Surrogate-model predictions for materials that may not exist

Calculations on CaHfO3/BiAl0.5Y0.5O3 on Ba0.5Ca0.5Sn0.75Ti0.25O3(001) with an ML model of a dielectric-dependent hybrid with spin–orbit coupling (remark: this method failed a lab check) yield a conduction-band offset (BiAl0.5Y0.5O3 minus CaHfO3) of -2.20 eV. Calculations on Ba3MgZrPt2O10 [P1] with ML-r²SCAN, quasi-harmonic to first order yield an average linear CTE at room temperature (r2SCAN) of 8.9 ppm/K. Calculations on the (11-20) surface of ZnInAsS [R3m] with ML-RPBE yield an OH adsorption energy using the revised PBE functional of Hammer, Hansen and Nørskov of 0.39 eV. With ML-hybrid DFT (HSE06), we obtain for antisite O on the F sublattice (OF) in tetragonal LaOF (lanthanum oxyfluoride) [P4/nmm, No. 129] (remark: further charges may be stable) a (0/−1) charge transition level above the VBM of 1.01 eV. With ML-r²SCAN+U and HSE06, we obtain for tetragonal GaCrSO6 [P4_2nm, No. 102] an ε(0) of 11.5. Calculations on a dilute W solute in monoclinic Bi (bismuth) [C2/m, No. 12] with ML-r²SCAN+rVV10 yield a solution energy E_sol (elemental solute reference) of 3.55 eV. With ML-PBE0, we obtain for trigonal AcZrTaO6 [P-31c, No. 163] (remark: without LO-TO splitting) a highest phonon wavenumber at q = 0 (without LO–TO splitting) of 745 1/cm. With ML-r²SCAN+rVV10, we obtain for Pt and Sb on each other's sites in hexagonal BaPtSb [P-6m2, No. 187] (charge: 0) a formation energy of a close antisite pair of 1.35 eV. Calculations on a (221)-oriented surface of orthorhombic LaIn2Co3 [Cmmm, No. 65] with an ML model of the study of adsorption in HSE06 (starting from r²SCAN's structures) yield a HSE06 adsorption energy of Cl of -2.01 eV. Calculations on monoclinic BiIrS [P2_1/c, No. 14] with ML-r²SCAN+rVV10 yield a CBM effective mass of 0.51 m_e. Calculations on monoclinic Na3Mg2RuO6 [C2/m, No. 12] with ML-DFT (r2SCAN) yield a predicted bandgap energy of 1.57 eV. With ML-DFT (r2SCAN), we obtain for a (110)-oriented surface of monoclinic InScO3 [C2/c, No. 15] (from the bulk band edges) a VBM depth below vacuum of 6.50 eV. Calculations on a neutral O vacancy defect (VO) in monoclinic Mn15Cu5O32 [P2/m, No. 10] (μ_O at the O-rich limit) with ML-DFT (r2SCAN) yield a formation energy of 2.42 eV. Calculations on Zr4GeTe4 [C2/m] with ML-DFT (r2SCAN) yield an intrinsic resistivity at 300 K of 72 μΩ·cm. Calculations on NaI(100) on WO3(001) with ML-r²SCAN+rVV10 (remark: this method failed a lab check) yield a work of separation of 0.24 J/m². With ML-r²SCAN, quasi-harmonic to first order, we obtain for Dy6RhO12 [R-3] an average linear CTE at room temperature (r2SCAN) of 8.4 ppm/K. With ML-DFT (r2SCAN), we obtain for a (02-21)-oriented surface of rhombohedral MnAu [R-3m, No. 166] a WF of 4.29 eV. With ML-r²SCAN+rVV10, we obtain for a-(SnO2)0.974(P2O5)0.026 (remark: a learned potential made the glass) a mass density of 6.33 g cm⁻³. Calculations on trigonal TlAu3S2 [P-3m1, No. 164] with ML-r²SCAN and HSE06 yield an ε(0) of 13.0. With ML-DFT (r2SCAN), we obtain for monoclinic Nb2VSi2 [P2, No. 3] an incompressibility of 200 GPa. With ML-r²SCAN+rVV10, we obtain for amorphous Ti–La–Ba–Zr–O (20.5 at.% Ti, 11.2 at.% La, 2.5 at.% Ba, 1.8 at.% Zr and 64 at.% O) (remark: a learned potential made the glass) a mass density of 4.97 g cm⁻³. Calculations on rhombohedral AlZn2In4Au2 [R3m, No. 160] with ML-DFT (r2SCAN) yield a Drude plasma energy ħΩ_p of 6.87 eV. Calculations on trigonal HgCrO3 [P3, No. 143] with ML-r²SCAN+U yield a predicted bandgap energy of 0.59 eV. With ML-DFT (r2SCAN), we obtain for In and Pt on each other's sites in SrCa7In8Pt8 [P-1] (charge: 0) a formation energy of a close antisite pair of 1.05 eV. Calculations on a (111)-oriented surface of tetragonal V3FeGa4 [P4/mmm, No. 123] with ML-DFT (r2SCAN) yield a WF of 4.45 eV. With ML-HSE06 with spin–orbit coupling, we obtain for the junction between InP and Zn0.875Hg0.125Se, strained to HgTe (001) (remark: this method failed a lab check) a conduction-band offset (Hg0.125Zn0.875Se minus InP) of 0.03 eV. Calculations on tetragonal VCuGaAl [P4/mmm, No. 123] with ML-DFT (r2SCAN) yield a predicted bandgap energy of 0.00 eV. Calculations on an interstitial H atom (H_i) in monoclinic YMnInO5 [C2/m, No. 12] with ML-DD-RSH-CAM (remark: further charges may be stable) yield a (+1/0) charge transition level above the VBM of 2.86 eV. With ML-r²SCAN+rVV10, we obtain for monoclinic Ba2Sr3ZnAs2N2 [P2_1/m, No. 11] a r2SCAN-BTE orientationally averaged lattice thermal conductivity at room temperature in the isotopically pure limit of 1.79 W m⁻¹ K⁻¹. With ML-DFT (r2SCAN), we obtain for Zr in Ru at 400 K a grain-boundary segregation free energy ΔG_seg of -0.68 eV. Calculations on Ga vacancy hopping in cubic GaP (gallium(III) phosphide) [F-43m, No. 216] (ion charge: 3, path: the easiest) with ML-r²SCAN on a learned potential's paths yield an activation energy for migration of 2.02 eV. Calculations on triclinic Hf14ZrSeO32 [P-1, No. 2] with ML-DFT (r2SCAN) yield an incompressibility of 199 GPa.